# Estimates from a network trained on simulations for known or invented materials (not simulated directly)

With ML-r2SCAN with HSE06's shift, we obtain for amorphous B₁₉.₄Si₁₃.₉Zr₃.₃O₆₃.₄ (remark: a learned potential made the glass; this method failed a lab check) a predicted optical band gap Eg from the Tauc plot of 6.32 eV. With ML-r2SCAN with HSE06's shift, we obtain for amorphous GePTe (atomic ratio Ge:P:Te = 11:7:82) (remark: a learned potential made the glass; this method failed a lab check) a predicted optical band gap Eg from the Tauc plot of 0.55 eV.